Estimates, from a fitted model

Columns: ML-estimated specific electrical resistance [μΩ·cm]; ML-estimated total thermal conductivity [W/(cm K)]; ML-estimated modulus of elasticity [GPa]; ML-estimated formation enthalpy [eV/atom]; ML-estimated isotropic shear modulus [gigapascals]
Ba2Cd17: 34 0.222 65 -0.18 24
Cr3Ni: 80 0.087 260 0.04 100
CeGa3Fe: 100 0.0411 130 -0.51 49
Ga₂Fe₃N: 110 0.064 230 -0.25 90
LaMnSi₃: 100 0.109 160 -0.56 64
Co(AlGe)₂: 40 0.217 160 -0.28 63
Ni₃FeF: 40 0.219 160 -0.66 59
CeIn₂B₂: 46 0.217 140 -0.41 55
TaV₅Pd (Cmcm, No. 63): 61 0.161 200 -0.13 71
CrLuRu₄: 90 0.115 200 -0.13 72
Nd₀.₉Gd₀.₁: 110 0.078 43 -0.06 17
GdMn₀.₇₁Si₁.₂₉ (I4₁/amd, No. 141): 220 0.0337 150 -0.72 63
LiSi2Ir3: 19 0.460 260 -0.70 100
YPd₂Ge₂: 36 0.237 110 -0.83 39
Fe2.85Ru0.15C: 120 0.110 200 0.05 77
NaBaSi: 230 0.0112 34 -0.34 14
Ir₂Al₈Se: 140 0.064 170 -0.65 65
GdOs3C: 100 0.149 310 -0.21 130
Al₂Mo₂C: 90 0.134 250 -0.29 100
BaV₂As₂: 240 0.0286 100 -0.79 42
EuB₅.₉₄Co₀.₀₆: 713 0.175 240 -0.55 100
GdPd₉Si₄: 65 0.130 140 -0.78 51
CeIr₂Te₂: 210 0.0200 110 -0.73 41
Hf₃GaO: 77 0.126 210 -1.42 80